Learned estimates of DFT results for known or invented materials.

[ML-r2SCAN] LaSrMg2 (Fm-3m): ω_p = 3.3 eV
[ML-r²SCAN+U] trigonal MnBaPO₆ (P312, no. 149): ω_p = 0.7 eV
[ML-r²SCAN+rVV10] rhombohedral BaInTe₄Mo₆S₄ (R3̄m, no. 166): ω_p = 1.3 eV
[ML-r2SCAN] orthorhombic Sn₃AuCa₄ (Pmm2, no. 25): ω_p = 2.8 eV